crystal & theory & electron barrier [eV] \\
\hline
film of Rh(111) on ScN(001) & ML-r2SCAN+rVV10 with HSE06 band edges & 0.1 \\
Ag(001) on LiNbO3(11−20) (lithium niobate structure) & ML-r2SCAN+rVV10 with HSE06 band edges & 0.7 \\
Ni(111) on SnO2-ended BaSnO3(001) (cubic perovskite structure) & ML-r2SCAN+rVV10 with HSE06 band edges & 0.0 \\
film of Li(110) on rutile-structured TiO2(100) & ML-r2SCAN+rVV10 with HSE06 band edges & 0.2 \\
film of Mo(110) on KBr(110) & ML-r2SCAN+rVV10 with HSE06 band edges & 1.5 \\
film of CuPd(110) on Sc2Si2O7(111) & ML-r2SCAN+rVV10 with HSE06 band edges & 2.5 \\
film of Co(0001) on Ta2O5(110) & ML-r2SCAN+rVV10 with HSE06 band edges & 1.8 \\
TiAl(101) on YF3(010) (β-YF3 structure) & ML-r2SCAN+rVV10 with HSE06 band edges & 3.1 \\